Estimated by a model fitted to DFT

[estimated r2SCAN] 4H-SiC, As atom at an interstitial site with charge +1: migration enthalpy = 2.42 eV
[estimated HSE06] HfO2 [Pca21], migration of interstitial I, polar orthorhombic, charge +1: long-range migration barrier = 1.23 eV